ML-r²SCAN predicts that the (111) surface of La2Pt3AuGa4 [P-4m2, no. 115] has an E_surf of 1.19 J/m^2.

ML-r²SCAN gives C18H22N2O6 [Pnma, no. 62] a bulk modulus B of 12.2 GPa.

ML-r2SCAN with hybrid band edges predicts that a-Sc0.8Ta0.2O1.24Sb0.31 on Si3Ge (remark: a learned potential made the glass; this method failed a lab check) has a conduction band offset (barrier for electrons) of 1.32 eV.

ML-r²SCAN predicts that Ba6Mg3Sc2Sb2As10 [P21, no. 4] has a formation enthalpy of -1.20 eV atom⁻¹.